# Predictions of a model fitted to DFT for materials that may not exist (not simulated directly)

tetragonal Co3Ti3Al2 [P4/mmm], (312)-oriented surface; ML-DFT-r2SCAN; work function φ: 3.89 eV
orthorhombic Ac3Os [Fddd], (101)-oriented surface; ML-DFT-r2SCAN; work function φ: 2.65 eV